Estimated by a model fitted to DFT

Zr(0001) on B-ended Mo2B(001) (CuAl2 structure) / surrogate r²SCAN+rVV10 (remark: this method has passed no lab check, and failed one on pairs that react) / work of separation: 4.6 J/m²